Crystal, Functional, Remark, φBn [eV]
tetragonal PbTiO3(100) contacted by V3B4(110), ML-r²SCAN+rVV10 with HSE06 band edges, this method failed a lab check, 0.47
CaS(100) contacted by FeNi3(100), ML-r²SCAN+rVV10 with HSE06 band edges, this method failed a lab check, 0.59
P-62m Pd2Ge(10-10) on Amm2 BaTiO3(100), ML-r²SCAN+rVV10 with HSE06 band edges, this method failed a lab check, 0.30
La2GeI2(0001) contacted by HfTe3(001), ML-r²SCAN+rVV10 with HSE06 band edges, this method failed a lab check, 0.35